Estimated by a model fitted to DFT

According to estimated HSE06, Sc on Hf's site next to interstitial N in m-HfO2 has a binding energy for Sc_Hf(-1) + N_i(+2) → Sc_Hf–N_i(+1) of 0.93 eV.